# A fitted model's guesses for possibly hypothetical materials (not first-principles results)

With an ML model of the study of a defect (r2SCAN, against HSE06's band edges), we obtain for Sb on Si's site in NiSi64 (R-3m) (remark: further charges may be stable) an E_form (mid-gap Fermi level, growth conditions favoring the defect) of 0.77 eV.
With ML-r2SCAN with HSE06 band edges, we obtain for oxygen substituting for sulfur (OS) in Cu2CdGeSe2S2 (Fmm2) (growth conditions most conducive to defect formation) (remark: further charges may be stable) a formation energy (EF = Eg/2) of 0.99 eV.
With ML-r2SCAN with HSE06 band edges, we obtain for lithium substituting for magnesium (LiMg) in BaMgO2 (Cmcm) (growth conditions most conducive to defect formation) (remark: further charges may be stable) a formation energy (EF = Eg/2) of -0.50 eV.
With ML-r2SCAN+rVV10 with HSE06 band edges, we obtain for As vacancy in BaAs2Se4 (Cc) (in the growth that favours it most) (remark: further charges may be stable) a formation energy (EF = Eg/2) of 0.96 eV.
Calculations on an interstitial hydrogen atom (H_i) in Tl2In2HgSe5 (Cc) with an ML model of the study of a defect (r2SCAN+rVV10, against HSE06's band edges) (remark: further charges may be stable) yield an E_form (mid-gap Fermi level, growth conditions favoring the defect) of 1.11 eV.
Calculations on Te on La's site in LaAsTe3 (Pna21) (in the growth that favours it most) with ML-r2SCAN with HSE06 band edges (remark: further charges may be stable) yield a formation energy (EF = Eg/2) of 0.87 eV.
Calculations on a native platinum interstitial (Pt_i) in SmPtF7 (P2_1/c) (growth conditions most conducive to defect formation) with ML-r2SCAN with HSE06 band edges (remark: further charges may be stable) yield a formation energy (EF = Eg/2) of 3.34 eV.
With ML-r2SCAN+rVV10 with HSE06 band edges, we obtain for a ruthenium vacancy (VRu) in RuMoS4 (P-3m1) (growth conditions most conducive to defect formation) (remark: further charges may be stable) a formation energy (EF = Eg/2) of 2.77 eV.
With ML-r2SCAN with HSE06 band edges, we obtain for As on Si's site in AgGeSiP3 (Cm) (in the growth that favours it most) (remark: further charges may be stable) a formation energy (EF = Eg/2) of 1.27 eV.
Calculations on a sulfur vacancy (VS) in La2ZnS4 (Fd-3m) with an ML model of the study of a defect (r2SCAN, against HSE06's band edges) (remark: further charges may be stable) yield an E_form (mid-gap Fermi level, growth conditions favoring the defect) of -0.51 eV.
Calculations on interstitial Cu in Cu2SiS3 (Cmc21) (in the growth that favours it most) with ML-r2SCAN with HSE06 band edges (remark: further charges may be stable) yield a formation energy (EF = Eg/2) of 1.78 eV.
Calculations on a copper vacancy (VCu) in C9H11ClCu2O10 (P-1) (growth conditions most conducive to defect formation) with ML-r2SCAN with HSE06 band edges (remark: further charges may be stable) yield a formation energy (EF = Eg/2) of 1.50 eV.
Calculations on Y vacancy in YCuO2 (R-3m) (in the growth that favours it most) with ML-r2SCAN with HSE06 band edges (remark: further charges may be stable) yield a formation energy (EF = Eg/2) of 1.67 eV.
With ML-r2SCAN with HSE06 band edges, we obtain for a barium antisite on the tin site (BaSn) in Ba2SnO4 (I4/mmm) (growth conditions most conducive to defect formation) (remark: further charges may be stable) a formation energy (EF = Eg/2) of 4.25 eV.
With ML-r2SCAN with HSE06 band edges, we obtain for Al on Hg's site in Mg2HgO3 (Cmc21) (in the growth that favours it most) (remark: further charges may be stable) a formation energy (EF = Eg/2) of -0.21 eV.
Calculations on dysprosium substituting for barium (DyBa) in BaZrO3 (Pm-3m) (growth conditions most conducive to defect formation) with ML-r2SCAN with HSE06 band edges (remark: further charges may be stable) yield a formation energy (EF = Eg/2) of -0.25 eV.